Surrogate-model predictions

{"formula": "K(110)/HoS(100) interface", "xc": "surrogate r2SCAN+rVV10", "ideal work of separation (W_sep) [J m-2]": 0.5}
{"formula": "Fm-3m Cs2ZrCl6(110) on F-43m LuNiSb(110)", "xc": "surrogate r2SCAN+rVV10", "ideal work of separation (W_sep) [J m-2]": 0.82}
{"formula": "P63/mmc Ti(0001) on Cmc21 Rb2S3(110)", "xc": "surrogate r2SCAN+rVV10", "remark": "this method failed a lab check: work of separation", "ideal work of separation (W_sep) [J m-2]": 2.5}
{"formula": "YB₄(100)/Ho(101̄0) interface", "xc": "surrogate r2SCAN+rVV10", "ideal work of separation (W_sep) [J m-2]": 2.98}
{"formula": "Pm-3m FeNi3(111) on R-3m B13C2(01-12)", "xc": "surrogate r2SCAN+rVV10", "ideal work of separation (W_sep) [J m-2]": 3.97}
{"formula": "RuAl(110)/Ti-terminated Ti₂SC(0001)", "xc": "surrogate r2SCAN+rVV10", "remark": "this method has passed no lab check, and failed one on pairs that react", "separation work [J m-2]": 4.8}
{"formula": "ZrMo₂(111)/IrSi(010) interface", "xc": "surrogate r2SCAN+rVV10", "ideal work of separation (W_sep) [J m-2]": 4.85}
{"formula": "PdSb₂(110)/InF₃(101̄4) interface", "xc": "surrogate r2SCAN+rVV10", "remark": "this method failed a lab check: work of separation", "ideal work of separation (W_sep) [J m-2]": 1.01}
{"formula": "Cu₃Au(111)/tetragonal zirconia-type HfO₂(001)", "xc": "surrogate r2SCAN+rVV10", "remark": "this method failed a lab check: a work of adhesion's change between two substrates", "separation work [J m-2]": 0.82}
{"formula": "ZrRu(110)/Ta₂Si(211) interface", "xc": "surrogate r2SCAN+rVV10", "ideal work of separation (W_sep) [J m-2]": 4.23}
{"formula": "P63/mcm Zr5Ge3(10-10) on I4/mmm MoSi2(001)", "xc": "surrogate r2SCAN+rVV10", "ideal work of separation (W_sep) [J m-2]": 3.91}
{"formula": "Nb₃Te₄(101̄0)/Sr₃BiN(100) interface", "xc": "surrogate r2SCAN+rVV10", "remark": "this method failed a lab check: work of separation", "ideal work of separation (W_sep) [J m-2]": 1.5}